Predictions of a model fitted to DFT for possibly hypothetical materials (not calculations)

With ML-r2SCAN meta-GGA, we obtain for tetragonal Nb5Si3 (space group #140) an αV/3 at 300 K of 6.4 ppm/°C.

Calculations on Ti3Ni2Sn3 (space group P3m1) with ML-r2SCAN meta-GGA yield an αV/3 at 300 K of 9.9 ppm/°C.

Calculations on cubic Sr3MgTcO6 (space group #200) with ML-r2SCAN meta-GGA yield an αV/3 at 300 K of 10.7 ppm/°C.

With ML-r²SCAN, quasi-harmonic to first order, we obtain for cubic MgPd2Zn (space group #225) a r²SCAN orientation-averaged coefficient of linear thermal expansion at 300 K of 15.8 ppm/°C.

Calculations on monoclinic La3Pd4 (space group #6) with ML-r²SCAN+rVV10, quasi-harmonic to first order yield a r²SCAN orientation-averaged coefficient of linear thermal expansion at 300 K of 11.7 ppm/°C.

With ML-r2SCAN meta-GGA, we obtain for cubic Si7P (space group #215) an αV/3 at 300 K of 3.3 ppm/°C.

Calculations on tetragonal Ca2Ge (space group #140) with ML-r2SCAN meta-GGA yield an αV/3 at 300 K of 16.6 ppm/°C.

With ML-r²SCAN, quasi-harmonic to first order, we obtain for NiPd2Zn (space group P4/mmm) a r²SCAN orientation-averaged coefficient of linear thermal expansion at 300 K of 14.2 ppm/°C.

With ML-r²SCAN, quasi-harmonic to first order, we obtain for MgSrGe2As4 (space group I-4) a r²SCAN orientation-averaged coefficient of linear thermal expansion at 300 K of 9.8 ppm/°C.

Calculations on orthorhombic Zr3Ni4Ge4 (space group #71) with ML-r²SCAN, quasi-harmonic to first order yield a r²SCAN orientation-averaged coefficient of linear thermal expansion at 300 K of 10.0 ppm/°C.

Calculations on trigonal BaSr2O3 (space group #164) with ML-r²SCAN, quasi-harmonic to first order yield a r²SCAN orientation-averaged coefficient of linear thermal expansion at 300 K of 13.5 ppm/°C.

Calculations on rhombohedral NaNb7Ni9Sn2O (space group #160) with ML-r2SCAN meta-GGA yield an αV/3 at 300 K of 9.6 ppm/°C.